monoclinic Ag₂SnTe₂Se (010) surface (space group No. 9) by ML-r2SCAN meta-GGA -> surface energy 0.3 J m-2
orthorhombic Sr₂AlTiS₅ (space group No. 36) by ML-HSE06 hybrid DFT -> predicted E_g 2.3 eV